# Machine-learning estimates for possibly hypothetical materials (not calculations)

We ran ML-r2SCAN with HSE06 band edges on the point defect H_i in MoO3 in Pna21, no. 33 (in the growth regime where the defect forms most readily) (remark: further charges may be stable) and found that its defect formation energy E^f for a mid-gap Fermi level is -0.73 eV.
We ran ML-HSE06 + spin-orbit coupling on the junction between InxGa1−xP (x = 0.25) and HgxZn1−xSe (x = 0.0625) on GaAs(001) (remark: this method failed a lab check) and found that its valence-band offset (In0.25Ga0.75P minus Hg0.0625Zn0.9375Se) is 0.37 eV.
We ran ML-r2SCAN+rVV10 with HSE06 band edges on the point defect Ge_i in InGeSiP in Cc, no. 9 (remark: further charges may be stable) and found that its (+/0) CTL above the VBM is 0.73 eV.
When PrV in Pm-3m, no. 221 is calculated with ML-DFT (r2SCAN), the K_0 is 49.9 GPa.